Zr (#194), isolated Si solute atom by ML-DFT-r2SCAN → heat of solution from its element -1.0 eV
(100)-oriented Be₂GeSiP₄ surface (#82) by an ML model of the study of adsorption in HSE06 (starting from r2SCAN's structures) → adsorption energy of S by HSE06 -1.8 eV
OsOICl (#44) by ML-r2SCAN+rVV10 → hole mass 0.3 m_e
amorphous Y82Si18 oxynitride with 7% N by ML-DFT-r2SCAN (remark: a learned potential made the glass) → static dielectric constant 17
KIO₃ (#160) by ML-DFT-HSE06 → electronic permittivity 3.2
Mg2NiTa2O8 (C2/c), at 300 K by ML-r2SCAN+U → isotopically pure lattice thermal conductivity 6 W/(m K)
(111)-oriented intermetallic Ru₂TaGa surface (#225) by ML-DFT-r2SCAN → surface energy 3.3 J/m2
Ca6AlCu22 (P213) by ML-DFT-r2SCAN → shear modulus 31 GPa
Ra₂BC₃O₈ (#13) by ML-DFT-HSE06 → electronic permittivity 2.7
cubic antiperovskite Ca₃PN (110) on a SiC (110) [F-43m] substrate by ML-r2SCAN+rVV10 with HSE06 band edges → valence offset (film less substrate) 1.2 eV
LaScO₃/BaSn₀.₅Zr₀.₅O₃ interface (substrate: La₀.₅Bi₀.₅ScO₃(001)) by an ML model of a dielectric-dependent hybrid+SOC (remark: this method failed a lab check) → electron barrier from the first layer into the second 0.0 eV
rubidium uranium zirconium sulfide Rb₂U₂ZrS₆ (#12) by ML-r2SCAN+rVV10 → predicted band gap 0.0 eV